Estimates for ideal, clean interfaces

VTc(110) [Pm$\bar{3}$m]/Cu$_{2}$MgSiSe$_{4}$(010) [Pmn2$_{1}$] interface | ML-r²SCAN+rVV10 (remark: this method failed a lab check: work of separation) | work of separation W$_{sep}$: 1.78 J m⁻²
Co(0001)/Ti-terminated orthorhombic perovskite-structured CaTiO$_{3}$(010) | ML-r²SCAN+rVV10 (remark: this method failed a lab check: a work of adhesion's change between two substrates) | work of separation W$_{sep}$: 1.63 J m⁻²
Ga$_{4}$GeO$_{8}$(001) [C2/m]/MgRh$_{2}$O$_{4}$(100) [Fd$\bar{3}$m] interface | ML-r²SCAN+rVV10 | work of separation W$_{sep}$: 2.06 J m⁻²
Nb$_{2}$B$_{3}$(111) [Cmcm]/C(0001) [P6$_{3}$/mmc] interface | ML-r²SCAN+rVV10 | work of separation W$_{sep}$: 0.55 J m⁻²
HfRu(100) [Pm$\bar{3}$m]/ZrSe$_{2}$(0001) [P$\bar{3}$m1] interface | ML-r²SCAN+rVV10 (remark: this method failed a lab check: work of separation) | work of separation W$_{sep}$: 2.26 J m⁻²
Cu(110) [Fm$\bar{3}$m]/ScPd$_{3}$(110) [Pm$\bar{3}$m] interface | ML-r²SCAN+rVV10 | work of separation W$_{sep}$: 3.41 J m⁻²
LiTl(110) [Pm$\bar{3}$m]/ZrCoBi(100) [F$\bar{4}$3m] interface | ML-r²SCAN+rVV10 (remark: this method failed a lab check: work of separation) | work of separation W$_{sep}$: 1.54 J m⁻²
ThN(100) [Fm$\bar{3}$m]/V(111) [Im$\bar{3}$m] interface | ML-r²SCAN+rVV10 | work of separation W$_{sep}$: 3.38 J m⁻²
TiN(100) [Fm$\bar{3}$m]/ScB$_{12}$(110) [Fm$\bar{3}$m] interface | ML-r²SCAN+rVV10 | work of separation W$_{sep}$: 2.3 J m⁻²
Pnma NiGe(101) on P-3m1 NiTe2(0001) | ML-r²SCAN+rVV10 | work of separation W$_{sep}$: 1.48 J m⁻²
C2/m CoGe(110) on P63/mmc AuSn(10-11) | ML-r²SCAN+rVV10 | work of separation W$_{sep}$: 2.25 J m⁻²
MnAs(10$\bar{1}$0) [P6$_{3}$/mmc]/Ag$_{2}$O(110) [Pn$\bar{3}$m] interface | ML-r²SCAN+rVV10 (remark: this method failed a lab check: work of separation) | work of separation W$_{sep}$: 1.71 J m⁻²
GeAsSe(001) [Pnna]/LuNbO$_{4}$(010) [C2/c] interface | ML-r²SCAN+rVV10 | work of separation W$_{sep}$: 0.35 J m⁻²
Au(111)/rock salt-structured CaO(001) | ML-r²SCAN+rVV10 (remark: this method failed a lab check: a work of adhesion's change between two substrates) | work of separation W$_{sep}$: 0.83 J m⁻²
Co(10$\bar{1}$1) [P6$_{3}$/mmc]/BaS(100) [Fm$\bar{3}$m] interface | ML-r²SCAN+rVV10 (remark: this method failed a lab check: work of separation) | work of separation W$_{sep}$: 1.27 J m⁻²
Ga(100) [Cmce]/GaP(111)A [F$\bar{4}$3m] interface | ML-r²SCAN+rVV10 (remark: this method failed a lab check: work of separation) | work of separation W$_{sep}$: 1.29 J m⁻²
Ni$_{3}$B(010) [Pnma]/BaNb$_{7}$O$_{9}$(001) [P4/mmm] interface | ML-r²SCAN+rVV10 | work of separation W$_{sep}$: 2.16 J m⁻²
V$_{5}$Si$_{3}$(100) [I4/mcm]/Mo$_{3}$Si(100) [Pm$\bar{3}$n] interface | ML-r²SCAN+rVV10 | work of separation W$_{sep}$: 5.25 J m⁻²
CoAl(110) [Pm$\bar{3}$m]/AgInTe$_{2}$(110) [I$\bar{4}$2d] interface | ML-r²SCAN+rVV10 (remark: this method failed a lab check: work of separation) | work of separation W$_{sep}$: 1.55 J m⁻²
K(110)/Nb-terminated 211 MAX-structured Nb$_{2}$AlC(0001) | ML-r²SCAN+rVV10 (remark: this method has passed no lab check, and failed one on pairs that react) | work of separation W$_{sep}$: 1.01 J m⁻²
NiAs(10$\bar{1}$1) [P6$_{3}$/mmc]/Nb$_{6}$C$_{5}$(021) [C2/m] interface | ML-r²SCAN+rVV10 | work of separation W$_{sep}$: 3.02 J m⁻²
InGaO$_{3}$(0001) [P6$_{3}$/mmc]/Si$_{3}$N$_{4}$(11$\bar{2}$0) [P6$_{3}$/m] interface | ML-r²SCAN+rVV10 | work of separation W$_{sep}$: 1.97 J m⁻²
Xe(111) [Fm$\bar{3}$m]/Cu$_{2}$HgSiTe$_{4}$(110) [I$\bar{4}$2m] interface | ML-r²SCAN+rVV10 | work of separation W$_{sep}$: 0.18 J m⁻²
Ag$_{3}$PSe$_{4}$(010) [Pmn2$_{1}$]/RbErS$_{2}$(0001) [R$\bar{3}$m] interface | ML-r²SCAN+rVV10 | work of separation W$_{sep}$: 0.35 J m⁻²